Surrogate-model predictions

| compound | symmetry | system | method | remark | result |
|---|---|---|---|---|---|
| GaN | - | complex of an interstitial vanadium atom and Sc incorporated on the Ga sublattice | ML-DFT-HSE06 | shallow levels aren't counted | (0/1+) thermodynamic transition level above the valence band edge 2.85 eV |
| monoclinic HfO2 | - | Te_O substitutional defect as a nearest neighbour of an interstitial Co atom | ML-HSE06 | shallow levels aren't counted | ε(0/-1) above the valence band maximum 4.85 eV |
| zinc-blende ZnTe | - | vacancy on the Zn site beside C substituting for Te | surrogate HSE06 | - | binding energy (positive if they attract) (C_Te(-2) + v_Zn(-2) → C_Te–v_Zn(-4)) -1.74 eV |
| alpha-Al2O3 | R-3c | interstitial Cu next to interstitial K | ML-estimated HSE06 | - | complex binding energy for total charge +2 -0.13 eV |
| 4H-SiC | P63mc | Se_C substitutional defect paired with substitutional F on the C site at nearest-neighbour distance | ML-predicted HSE06 | - | binding energy with the Fermi level at the valence band's top -1.97 eV |
| beta-Ga2O3 | C2/m | As on the O site next to a N atom at an interstitial site | ML-HSE06 | shallow levels aren't counted | thermodynamic charge transition level (0/-2) from the valence band 3.37 eV |
| CuAu-type InGaAs2 | - | Ba substituting for In and O on the As sublattice on neighbouring sites, an ordered alloy | ML-HSE06 | - | binding energy with pair and constituents neutral 1.98 eV |
| silicon | - | B_Si-Li_i complex | surrogate HSE06 | - | E_B (neutral) 1.48 eV |
| cubic Y2O3 | Ia-3 | interstitial F atom and substitutional S on the O site side by side | ML-HSE06 | - | complex binding energy with E_F at mid-gap 0.41 eV |
| anatase TiO2 | - | interstitial Be atom as a nearest neighbour of La substituting for Ti | ML-predicted HSE06 | shallow levels aren't counted | transition level above valence band (+2/+1) 0.86 eV |
| wurtzite AlN | - | substitutional Hf on the Al site next to an extra Al atom between lattice sites | ML-HSE06 | - | fixed-charge binding energy (q = +2) 0.32 eV |
| HfZrO4 | Pc | extra Cr atom between lattice sites directly beside Sc on the Hf sublattice, an ordered alloy | surrogate HSE06 | shallow levels aren't counted | +1/0 level below the conduction band minimum 2.45 eV |
| zinc-blende GaSb | F-43m | Ta_Ga substitution paired with an extra, interstitial chromium atom | surrogate HSE06 | shallow levels aren't counted | position of the +1/0 level above the VBM 0.46 eV |
| rutile SnO2 | - | Al_Sn-K_Sn complex | surrogate HSE06 | - | pair binding energy (Al_Sn(+1) + K_Sn(+1) → Al_Sn–K_Sn(+2)) 1.48 eV |
| diamond (C) | - | nearest-neighbor pair of an extra, interstitial F atom and a Na atom occupying a C site | estimated HSE06 | - | binding energy of the neutral pair 5.11 eV |
| α-quartz SiO2 | - | Hf_Si-Nb_Si pair | ML-estimated HSE06 | - | binding energy (Fermi level at mid-gap) 0.13 eV |
| cubic CdTe | - | Li_Cd-Sb_Cd pair | ML-predicted HSE06 | - | binding energy (positive if they attract) (Li_Cd(-1) + Sb_Cd(+1) → Li_Cd–Sb_Cd(0)) 0.37 eV |
| β-Si3N4 | - | Si on N's site next to Sn on Si's site | estimated HSE06 | - | neutral complex dissociation energy 1.7 eV |
| B1 MgO | - | C on O's site next to Ti on Mg's site | ML-predicted HSE06 | - | charge-conserving binding energy for C_O(-2) + Ti_Mg(+1) → C_O–Ti_Mg(-1) 2.22 eV |
| ZrSiO4 | I41/amd | complex of the Na_Si substitutional defect and one In atom in place of a host Si atom at nearest-neighbour separation | estimated HSE06 | shallow levels aren't counted | transition level below conduction band (0/-1) 5.02 eV |
| Ge | Fd-3m | vacancy-mediated Hf_Ge (V_Ge partner) with charge -2, diamond-cubic | ML-predicted HSE06 | - | diffusion barrier 1.75 eV |
| zinc-blende InP | F-43m | yttrium substituting for indium beside substitutional phosphorus on the indium sublattice | ML-HSE06 | - | binding energy evaluated at the valence band's top 0.13 eV |
| zinc-blende GaAs | F-43m | Nb in place of one Ga atom beside substitutional Ga on the As sublattice | ML-HSE06 | - | fixed-charge binding energy (q = +1) 1.24 eV |
| InGaZnO4 | P2/m | Ca_Zn-N_O complex, an ordered alloy | ML-estimated HSE06 | - | complex binding energy for total charge +5 -0.28 eV |
| MoS2 | P63/mmc | Ru(i) carrying total charge +2, bulk 2H | ML-r2SCAN | - | migration barrier 1.3 eV |
| monoclinic ZrO2 | - | single O interstitial directly beside the Y_Zr substitutional defect | surrogate HSE06 | - | neutral binding energy 1.01 eV |
| zinc(II) oxide | - | interstitial vanadium diffusion, net charge +4 | ML-estimated DFT-r2SCAN | - | migration barrier 1.39 eV |
| WS2 | P63/mmc | diffusing Ta interstitials with charge +1, bulk 2H | ML-predicted r2SCAN | - | migration energy 1.3 eV |
| orthorhombic Si2N2O | - | Mg at a Si site beside I at an O site | estimated HSE06 | - | binding energy, neutral complex from neutral partners 6.46 eV |
| hexagonal La2O3 | - | Te_O-Y_La complex | ML-estimated HSE06 | - | binding energy (positive if they attract) (Te_O(+4) + Y_La(0) → Te_O–Y_La(+4)) 0.74 eV |
| zinc-blende ZnS | F-43m | nearest-neighbour configuration of the Mn interstitial and a single Co interstitial | estimated HSE06 | shallow levels aren't counted | transition level below conduction band (+2/+1) 1.19 eV |
| bixbyite In2O3 | - | Mg on the In sublattice paired with the Se-on-O substitution at nearest-neighbour distance | ML-estimated HSE06 | shallow levels aren't counted | ε(+5/+3) above the valence band maximum 1.09 eV |